Estimates for ideal, clean interfaces

ML-predicted r2SCAN+rVV10 predicts that Fm-3m Co(110) on Pm-3m SrTl(110) has a work of separation of 2.21 J m⁻². ML-predicted r2SCAN+rVV10 predicts that the CsCl-type NdZn(110)/tetragonal HfO2(001) interface (remark: this method failed a lab check: work of separation) has a work of separation of 1.67 J m⁻². ML-predicted r2SCAN+rVV10 gives the rhombohedral Pt3Te4(0001)/L12 Ni3Si(110) interface a work of separation of 2.26 J m⁻². ML-predicted r2SCAN+rVV10 predicts that the trigonal Sb2Te(0001)/bcc K(100) interface has a work of separation of 0.87 J m⁻². ML-predicted r2SCAN+rVV10 predicts that the cubic Pd13Te3(100)/sodalite-type Ca4Al6O13(100) interface (remark: this method failed a lab check: work of separation) has a work of separation of 1.18 J m⁻². ML-predicted r2SCAN+rVV10 gives the cubic LaSe(100)/hexagonal SrIn2P2(10-10) interface (remark: this method failed a lab check: work of separation) a work of separation of 0.64 J m⁻². ML-predicted r2SCAN+rVV10 gives the C49 ZrSi2(021)/L12 HfIr3(110) interface a work of separation of 5.29 J m⁻². ML-predicted r2SCAN+rVV10 predicts that P63/mmc Re(0001) on P63/mmc AgCoO2(0001) (remark: this method failed a lab check: work of separation) has a work of separation of 2.68 J m⁻². ML-predicted r2SCAN+rVV10 predicts that Ag(001) on a NaF(001) substrate (remark: this method failed a lab check: a work of adhesion's change between two substrates) has a work of separation of 0.35 J m⁻². ML-predicted r2SCAN+rVV10 gives the tetragonal Mn2Au(001)/cubic MgAu(111) interface a work of separation of 2.41 J m⁻². ML-predicted r2SCAN+rVV10 predicts that P6222 NbSi2(10-10) on P-6m2 WN(10-10) has a work of separation of 2.27 J m⁻². ML-predicted r2SCAN+rVV10 gives Na(110) on a diamond-structured C(110) substrate (remark: this method failed its lab check) a work of separation of 1.56 J m⁻².